GeSe2 (germanium diselenide) (Fdd2), Sb_Ge center
functional: ML-r2SCAN+rVV10 with HSE06 band edges
remark: further charges may be stable
transition level above valence band (+1/0): 1.22 eV

ordered Mg0.25Cd0.375Hg0.375Se (P-43m), Br_Se center
functional: ML-hybrid DFT (HSE06)
remark: further charges may be stable
transition level above valence band (+1/0): 1.28 eV

Dy2ZnS4 (Pnma), silver-on-dysprosium substitution
functional: ML-r2SCAN with HSE06 band edges
remark: further charges may be stable; 4f levels left out
transition level above valence band (+1/0): 0.51 eV

SrHg2S2 (I4_1/amd), H_S center
functional: ML-hybrid DFT (HSE06)
remark: further charges may be stable
transition level above valence band (+1/0): 1.43 eV

YGa3Si3O12 (C2/c), V_O center
functional: ML-hybrid DFT (HSE06)
remark: further charges may be stable
transition level above valence band (+1/0): 3.16 eV

Be3(TaO4)2 (P2_1/c), O_i center
functional: ML-DD-RSH-CAM
remark: further charges may be stable
transition level above valence band (+1/0): 2.40 eV

NaGaMo2O8 (P2/c), H_i center
functional: ML-r2SCAN with HSE06 band edges
remark: further charges may be stable
transition level above valence band (+1/0): 3.24 eV

CaB2C2 (I4/mcm), Si_B center
functional: ML-r2SCAN with HSE06 band edges
remark: further charges may be stable
transition level above valence band (+1/0): 0.97 eV

C22H26Br2N2O2 (P-1), Br vacancy
functional: ML-r2SCAN+rVV10 with HSE06 band edges
remark: further charges may be stable
transition level above valence band (+1/0): 1.34 eV

Cu2WS4 (copper tungsten sulfide) (I-42m), F_S center
functional: ML-hybrid DFT (HSE06)
remark: further charges may be stable
transition level above valence band (+1/0): 1.25 eV

InMo4Se8 (F-43m), Mo_Se center
functional: ML-DD-RSH-CAM
remark: further charges may be stable
transition level above valence band (+1/0): 0.59 eV

Hf2TeS6 (C2/m), Nb_Hf center
functional: ML-hybrid DFT (HSE06)
remark: further charges may be stable
transition level above valence band (+1/0): 1.03 eV